These calculated values have been blurred a little, so none is exact

crystal & space group & case & theory & remark & result \\
\hline
monoclinic HfO2 & - & La dopant on a Hf site paired with an interstitial Li atom (La_Hf–Li_i) & approximate HSE06 & some electrons of La_Hf–Li_i(-2) may be the host's own; some electrons of Li_i(-1) may be the host's own & binding energy for (La_Hf-Li_i)′′ from La_Hf′ + Li_i′ (isolated defects minus complex) 0.09 eV \\
zinc-blende GaAs & F-43m & As on Ga's site next to N on As's site & approximate HSE06 & - & binding energy for neutral pair from neutral constituents (isolated defects minus complex) 1.03 eV \\
wurtzite AlN & P63mc & Ca dopant on an Al site paired with a Zn dopant on an Al site (Ca_Al–Zn_Al) & approximate HSE06 & - & binding energy for (Ca_Al-Zn_Al)^× from Ca_Al^× + Zn_Al^× (isolated defects minus complex) 0.73 eV \\
4H-SiC & P63mc & S dopant on a C site paired with a Si-on-C antisite (S_C–Si_C) & approximate HSE06 & - & binding energy for (S_C-Si_C)^• from S_C^• + Si_C^× (isolated defects minus complex) 0.1 eV \\
m-ZrO2 & - & Ca dopant on a Zr site paired with a Cl dopant on an O site (Ca_Zr–Cl_O) & approximate HSE06 & the host may rearrange around Ca_Zr(0) & binding energy for neutral pair from neutral constituents (isolated defects minus complex) 3.76 eV \\
diamond cubic Si & Fd-3m & substitutional C dopant paired with a substitutional C dopant (C_Si–C_Si) & approximate HSE06 & - & binding energy for (C_Si-C_Si)′ from C_Si^× + C_Si^× + e⁻ (isolated defects minus complex) -0.8 eV \\
rhombohedral LaAlO3 & R-3c & Mg on Al's site next to Mg on Al's site & approximate HSE06 & the host may rearrange around Mg_Al–Mg_Al(+2) & binding energy for (Mg_Al-Mg_Al)^•• from Mg_Al^• + Mg_Al^• (isolated defects minus complex) 0.48 eV \\
theta-Al2O3 & - & aluminum–oxygen divacancy (V_Al–V_O) & approximate HSE06 & v_Al(-3) may not be converged & binding energy for (V_Al-V_O)′′′ from V_Al′′′ + V_O^× (isolated defects minus complex) -0.1 eV \\
wurtzite GaN & - & C dopant on a Ga site paired with a Mg dopant on a Ga site (C_Ga–Mg_Ga) & approximate HSE06 & - & binding energy for (C_Ga-Mg_Ga)^• from C_Ga^•• + Mg_Ga′ (isolated defects minus complex) 1.52 eV \\
cubic Y2O3 & - & Hf dopant on an Y site paired with the O vacancy (Hf_Y–V_O) & approximate HSE06 & - & binding energy for (Hf_Y-V_O)^•• from Hf_Y^• + V_O^• (isolated defects minus complex) -0.4 eV \\
cubic In2O3 & - & N dopant on an O site paired with a Zr dopant on an In site (N_O–Zr_In) & approximate HSE06 & N_O–Zr_In(+5) may not be converged & binding energy for (N_O-Zr_In)^••••• from N_O^•••• + Zr_In^• (isolated defects minus complex) -0.96 eV \\
InGaZnO4 & P2/m & interstitial F atom paired with an interstitial F atom (F_i–F_i), alloy in an ordered configuration & approximate HSE06 & F_i can rearrange into a lower defect & binding energy for neutral pair from neutral constituents (isolated defects minus complex) 2.37 eV \\
monoclinic Ga2O3 & - & Ti dopant on a Ga site paired with the O vacancy (Ti_Ga–V_O) & approximate HSE06 & - & binding energy for E_F at the CBM (isolated defects minus complex) -0.3 eV \\